Estimates, from a fitted model

# ML-estimated elastic constant C44 [gigapascals]; ML-estimated bulk modulus K [gigapascals]; ML-estimated characteristic Debye temperature [kelvin]; ML-estimated shear modulus [gigapascals]
Ir2Ru3 is 189, 320, 470, 194
CdSc2O4 (cadmium scandium oxide) is 76, 170, 490, 61
Sc-Nb-Ga compound ScNbGa is 62, 110, 360, 56
ordered Cs0.5Rb0.5Br (Fm-3m) is 4.12, 14, 130, 6.6
PtAu3 is 46.9, 200, 180, 34.5
Fe0.13Co0.87 (Fm-3m) is 132, 180, 440, 80
Mn3S12Sc2Si3 is 27.2, 56, 350, 28.8
As2C2CaO7 is 16.5, 42, 330, 19.7
Mo3Sb5.3Te1.7 (Im-3m) is 75, 110, 280, 63
Y0.08Sc0.92N (yttrium scandium nitride) is 169, 210, 810, 160
ordered Cs0.5Rb0.5Cl is 5.6, 17, 160, 8.5
Zr-Pd-Al compound Zr6Pd7Al16 is 92, 140, 430, 83
Ce-Ni-Pt compound CeNiPt is 45.0, 130, 210, 40.7
Sr(ClO)2 is 11.2, 32, 240, 13.9
Ni-Zn compound NiZn2 (P6_3/mmc) is 40.7, 120, 350, 45.8
ordered Rb1.5Na0.5CrO4 is 13.9, 31, 270, 15.3
K3Mn1.4Fe0.6Cl7 (potassium manganese iron chloride) is 9.9, 23, 230, 11.3
Mn5Si4 (manganese silicide) is 99, 160, 600, 101
W-Pd compound WPd is 151, 270, 370, 123
Ti-Al compound Ti1.4Al0.6 is 66, 110, 490, 58
Pt0.81Y0.19O1.909 (platinum yttrium oxide) is 62, 220, 360, 68
NaCdF3 is 17.9, 57, 330, 22.9
Ag-Pt compound Ag0.98Pt0.02 is 47.3, 110, 230, 31.5
ZrNi0.11Co1.89 is 79, 170, 370, 69
RuSe1.71O0.19 is 81, 160, 390, 94
EuB12 (europium boride) (Fm-3m) is 168, 190, 900, 163
TmBr3 (thulium bromide) is 6.6, 17, 140, 8.9
FORh is 71, 150, 400, 58
KCaF3 is 20.5, 50, 420, 28.1
Nd-Pr compound Nd0.15Pr0.85 is 15.0, 29, 150, 15.0
Cs3PtBr5 is 6.2, 12, 110, 5.7
Ho-In-Fe compound HoIn5Fe is 34.7, 75, 230, 36.3